- Nb$_{2}$CuGa$_{16}$ [R3m]: ML-r2SCAN meta-GGA ⟨ε$_{2}$^inter⟩ (800–2500 nm) 61.1
- ordered TaW$_{0.8}$Mo$_{0.2}$ [P4/mmm]: ML-r2SCAN meta-GGA ⟨ε$_{2}$^inter⟩ (800–2500 nm) 23.1
- MgTa$_{2}$Pd$_{9}$ [I4/mmm]: ML-r2SCAN meta-GGA ⟨ε$_{2}$^inter⟩ (800–2500 nm) 24.7
- Al$_{4}$CuSN$_{4}$ [P6$_{3}$/mmc]: ML-r2SCAN meta-GGA ⟨ε$_{2}$^inter⟩ (800–2500 nm) 3.8
- La$_{2}$MnIrN [P4/mmm]: ML-r2SCAN meta-GGA ⟨ε$_{2}$^inter⟩ (800–2500 nm) 27.0
- Ba2MgAu3 [Fmmm]: ML-r2SCAN meta-GGA ⟨ε$_{2}$^inter⟩ (800–2500 nm) 21.4
- tetragonal Co12ErIr15Ru6Sm2 [P-4m2, no. 115]: ML-r2SCAN meta-GGA ⟨ε$_{2}$^inter⟩ (800–2500 nm) 69.6
- La$_{4}$TaTe$_{3}$ [Cmmm]: ML-r2SCAN+rVV10 ⟨ε$_{2}$^inter⟩ (800–2500 nm) 18.3
- ScCu2Ru [Ama2]: ML-r2SCAN meta-GGA ⟨ε$_{2}$^inter⟩ (800–2500 nm) 39.5
- CaLa$_{4}$Sc$_{2}$In$_{3}$B$_{4}$ [P4/mbm]: ML-r2SCAN meta-GGA ⟨ε$_{2}$^inter⟩ (800–2500 nm) 30.1
- Y2Mn4Re4Si2Ag5 [P4/mmm]: ML-r2SCAN meta-GGA ⟨ε$_{2}$^inter⟩ (800–2500 nm) 36.8
- Sr$_{3}$In$_{2}$Ge [Cmcm]: ML-r2SCAN meta-GGA ⟨ε$_{2}$^inter⟩ (800–2500 nm) 12.7
- Rh2NiGe [Fmmm]: ML-r2SCAN meta-GGA ⟨ε$_{2}$^inter⟩ (800–2500 nm) 46.3
- Y$_{3}$Pd$_{3}$Al [Cmcm]: ML-r2SCAN meta-GGA ⟨ε$_{2}$^inter⟩ (800–2500 nm) 43.1
- AuSb2Ge2 [C2/m]: ML-r2SCAN+rVV10 ⟨ε$_{2}$^inter⟩ (800–2500 nm) 46.1
- Sc$_{4}$Ti$_{2}$Sb$_{3}$Te$_{6}$Se$_{3}$ [P4$_{2}$/mnm]: ML-r2SCAN+rVV10 ⟨ε$_{2}$^inter⟩ (800–2500 nm) 12.6